Estimated by a model fitted to DFT

[estimated DFT-HSE06] alpha-gallium nitride, yttrium substitutional on gallium adjacent to a tellurium substitutional on nitrogen (remark: shallow levels aren't counted): (+/2+) thermodynamic transition level below the conduction band edge = 2.83 eV
[ML-predicted DFT-HSE06] monoclinic HfO2 (P21/c), Ba on Hf's site next to interstitial N: pair binding energy (positive if bound) for (Ba_Hf-N_i)• from Ba_Hf′ + N_i•• = 1.99 eV
[ML-predicted DFT-HSE06] diamond cubic Si (Fd-3m), interstitial C next to interstitial Li (remark: shallow levels aren't counted): (0/+) thermodynamic transition level above the valence band edge = 0.52 eV
[estimated DFT-HSE06] alpha-alumina, interstitial carbon adjacent to a zinc substitutional on aluminum: pair binding energy (positive if bound) for neutral pair from neutral constituents = 3.79 eV